{"compound": "Hf2Ni/InAlAs2(001) contact", "method": "ML-r2SCAN", "interface energy [J/m²]": 0.04}
{"compound": "RhSi on α-Ga2O3(0001)", "method": "ML-r2SCAN", "interface energy [J/m²]": 0.71}
{"compound": "YPb3/AlGaN2(10-10) contact", "method": "ML-r2SCAN", "interface energy [J/m²]": 0.41}
{"compound": "dimolybdenum nitride/AlGaAs2(110) contact", "method": "ML-r2SCAN", "interface energy [J/m²]": 1.27}
{"compound": "PtIn2/In2AsP(001) contact", "method": "ML-r2SCAN", "interface energy [J/m²]": 0.91}
{"compound": "zirconium disilicide/gallium nitride (10-10) contact", "method": "ML-r2SCAN", "interface energy [J/m²]": 0.76}
{"compound": "palladium/gallium phosphide (100) contact", "method": "ML-r2SCAN", "interface energy [J/m²]": -1.42}
{"compound": "lutetium monosilicide/β-Ga2O3(100) contact", "method": "ML-r2SCAN", "interface energy [J/m²]": -4.46}